YCo<sub>2</sub>Al<sub>8</sub> [Pbam, #55] was studied in ML-r2SCAN, where its ω<sub>p</sub>,max equals 3.24 eV.

Mn<sub>8</sub>Fe<sub>3</sub>B<sub>6</sub>O<sub>3</sub> [Pmmn, #59] was studied in ML-r2SCAN, where its ω<sub>p</sub>,max equals 2.32 eV.

Within ML-r2SCAN, V<sub>7</sub>Al [I4/mmm, #139] is found to have an ω<sub>p</sub>,max of 3.41 eV.

ZrCu6Au [P4/mmm] was studied in ML-r2SCAN, where its ω<sub>p</sub>,max equals 4.90 eV.

Cu<sub>6</sub>InAl [Pmm2, #25] was studied in ML-r2SCAN, where its ω<sub>p</sub>,max equals 8.45 eV.

Within ML-r2SCAN, Eu<sub>3</sub>Al<sub>24</sub>Fe<sub>12</sub>Ir<sub>2</sub> [Pbam, #55] is found to have an ω<sub>p</sub>,max of 2.73 eV.

BaTi<sub>2</sub>AsP [Cmcm, #63] was studied in ML-r2SCAN, where its ω<sub>p</sub>,max equals 2.45 eV.

Within ML-r2SCAN, Mn<sub>3</sub>FeCoNi<sub>3</sub> [R-3m, #166] is found to have an ω<sub>p</sub>,max of 4.90 eV.

Within ML-r²SCAN+U, SrPrMn<sub>2</sub>O<sub>5</sub> [P4/mmm, #123] is found to have an ω<sub>p</sub>,max of 3.42 eV.

Within ML-r2SCAN, Ca<sub>5</sub>MgIn<sub>6</sub> [Immm, #71] is found to have an ω<sub>p</sub>,max of 4.98 eV.

Within ML-r2SCAN, Ga<sub>16</sub>Ge<sub>2</sub>Pd<sub>3</sub>Au<sub>4</sub> [P2<sub>1</sub>/m, #11] is found to have an ω<sub>p</sub>,max of 5.77 eV.

Y<sub>2</sub>CuHfSi<sub>2</sub> [Fmmm, #69] was studied in ML-r2SCAN, where its ω<sub>p</sub>,max equals 2.95 eV.

YMg<sub>2</sub>Cu<sub>9</sub> [R-3m, #166] was studied in ML-r2SCAN, where its ω<sub>p</sub>,max equals 5.86 eV.

Within ML-r2SCAN, Pt<sub>8</sub>Bi<sub>2</sub>Sb [C2/m, #12] is found to have an ω<sub>p</sub>,max of 3.84 eV.

Within ML-r2SCAN, Hf<sub>3</sub>Al<sub>2</sub> [P4<sub>2</sub>/mnm, #136] is found to have an ω<sub>p</sub>,max of 3.23 eV.

MoAl [P-3m1, #164] was studied in ML-r2SCAN, where its ω<sub>p</sub>,max equals 4.96 eV.

Within ML-r²SCAN+rVV10, Sr<sub>6</sub>PdZn [Amm2, #38] is found to have an ω<sub>p</sub>,max of 2.54 eV.

Within ML-r2SCAN, Ba<sub>9</sub>Sr<sub>2</sub>Sc<sub>9</sub>Pd<sub>4</sub> [P-6m2, #187] is found to have an ω<sub>p</sub>,max of 1.64 eV.

Within ML-r2SCAN, hexagonal Laves phase CaMg<sub>2</sub> is found to have an ω<sub>p</sub>,max of 4.48 eV.

Within ML-r2SCAN, Li12FeTe2Pd4 [Pmma] is found to have an ω<sub>p</sub>,max of 2.82 eV.

Within ML-r2SCAN, Mg<sub>5</sub>RhCu<sub>4</sub> [P4/mmm, #123] is found to have an ω<sub>p</sub>,max of 6.82 eV.

Within ML-r2SCAN, Y<sub>5</sub>Cu<sub>4</sub>Ag [P4/mmm, #123] is found to have an ω<sub>p</sub>,max of 5.03 eV.

Fe<sub>3</sub>RhIr<sub>2</sub> [P4/mmm, #123] was studied in ML-r2SCAN, where its ω<sub>p</sub>,max equals 3.77 eV.

Within ML-r2SCAN, EuZn<sub>2</sub>Fe<sub>2</sub>B<sub>2</sub>S<sub>2</sub> [Cmcm, #63] is found to have an ω<sub>p</sub>,max of 1.71 eV.

Within ML-r2SCAN, ZrIrPdGa [I-4m2, #119] is found to have an ω<sub>p</sub>,max of 2.41 eV.

Nb6GaSe2 [P-62m] was studied in ML-r2SCAN, where its ω<sub>p</sub>,max equals 3.10 eV.

La2PtCu4Ge3 [P-4m2] was studied in ML-r2SCAN, where its ω<sub>p</sub>,max equals 4.60 eV.

Zr<sub>3</sub>Nb<sub>9</sub>Cu<sub>4</sub> [P4/mmm, #123] was studied in ML-r2SCAN, where its ω<sub>p</sub>,max equals 4.33 eV.

LaSc5Si4Pt6 [P4/nmm] was studied in ML-r2SCAN, where its ω<sub>p</sub>,max equals 3.14 eV.

Within ML-r2SCAN, Sr<sub>3</sub>La<sub>2</sub>Ag<sub>4</sub> [C2/m, #12] is found to have an ω<sub>p</sub>,max of 2.65 eV.

La<sub>3</sub>Co<sub>2</sub>Ga<sub>7</sub> [Cmmm, #65] was studied in ML-r2SCAN, where its ω<sub>p</sub>,max equals 2.43 eV.

Within ML-r2SCAN, Zr<sub>2</sub>AuRh [P4/mmm, #123] is found to have an ω<sub>p</sub>,max of 5.92 eV.